Estimated by a model fitted to DFT

Within surrogate r²SCAN+rVV10, B2 TiRe(100)/L12 VRh3(100) is found to have a work of separation (WoS) of 5.68 J/m^2. Within surrogate r²SCAN+rVV10, hexagonal C(0001)/MAX-phase V2GaC(0001) is found to have a work of separation (WoS) of 2.21 J/m^2.